Crystal, Symmetry, System, Method, Remark, ε(+/0) − E_v [eV]
YScSe3, C2/m, Zr on Sc's site, ML-DD-RSH-CAM, further charges may be stable, 1.59
AlSiSe3, P-31m, P on Se's site, ML-r2SCAN+rVV10 with HSE06 band edges, further charges may be stable, 0.57
ZnCd2MgSe4, No. 82, Ga(Mg), ML-r2SCAN+rVV10 with HSE06 band edges, further charges may be stable, 2.21
In7GaO12, C2/c, Si on Ga's site, ML-DD-RSH-CAM, further charges may be stable, 3.66